Surrogate-model predictions for possibly hypothetical materials (not calculations):

RbScMo2O8 (C2/m)
functional: ML-r2SCAN
average phonon frequency ⟨ω⟩: 360 1/cm

CaB₂S₃O₁₃ (#11)
functional: ML-r2SCAN
m_pol (holes): 17.6 m0

HgCd₇Se₈ (#216)
functional: ML-r²SCAN shifted to the HSE06 gap + SOC
predicted offset of the absorption onset above the band gap: 0.021 eV

Bi₂CrS₄ (#2)
functional: ML-r²SCAN+rVV10
bulk resistivity times mean free path along the axis where the product is largest: 455 ×10⁻¹⁶ Ω m²

Sr2CrVO6 (Fm-3m)
functional: ML-r²SCAN+U
F_vib including zero-point energy at 100 K: 61.8 meV per atom

Ba2IrIn3 (Pmm2)
functional: ML-r2SCAN
bulk/shear modulus ratio: 2.40

CuAu₆Sn (#65)
functional: ML-r2SCAN
calculated density: 15.9 g/cm^3

GaSb/InAs0.125P0.5625Sb0.3125 on GaSb(110)
functional: ML-HSE06 + SOC
predicted bandgap of GaSb: 0.58 eV